A fitted model's guesses for known or invented materials.

1. Li2CuTiO4 (space group #12): ML-DFT-HSE06 predicted band gap 3.38 eV